{"formula": "Sr3As2O6", "sg": "I4/mmm", "case": "As and Sr on each other's sites, charge: 0", "xc": "ML-DFT (r2SCAN)", "total energy change on exchanging the positions of two nearby atoms [eV]": 3.9}
{"formula": "antifluorite Rh2P(110)/Rb3LuO(110) (Pm-3m) Schottky contact", "xc": "ML-r²SCAN+rVV10 with HSE06 band edges", "remark": "this method failed a lab check", "n-SBH [eV]": 0.8}
{"formula": "BaCaZnAs2 (barium calcium zinc arsenide)", "sg": "Cmc2_1, orthorhombic", "case": "(100) surface, from the bulk band edges", "xc": "ML-hybrid DFT (HSE06)", "valence band maximum below the vacuum level [eV]": 3.8}
{"formula": "P", "sg": "Cmce", "case": "dilute Sn solute", "xc": "ML-r²SCAN+rVV10", "enthalpy of dissolution of the solute from its elemental form [eV]": 0.9}
{"formula": "tetragonal BaMoO4(001)/monoclinic Ta2O5(100) interface", "xc": "ML-r²SCAN+rVV10 with HSE06 band edges", "hole barrier from BaMoO4 into Ta2O5 [eV]": -0.5}
{"formula": "BiScS3", "sg": "P21/m", "case": "Pb on Bi's site", "xc": "ML-r²SCAN+rVV10 with HSE06 band edges", "remark": "further charges may be stable", "charge-state transition level (0/-) referenced to the VBM [eV]": 0.2}
{"formula": "Rb2LiHoF6", "sg": "I4/m", "xc": "ML-hybrid DFT (HSE06)", "electronic part of the relative permittivity (ε_el)": 2.1}
{"formula": "Ba3Ti2O7 (barium titanium oxide)", "sg": "Fmm2, orthorhombic", "case": "point defect Cl_O", "xc": "ML-hybrid DFT (HSE06)", "remark": "further charges may be stable", "charge-state transition level (0/-) referenced to the VBM [eV]": 4.0}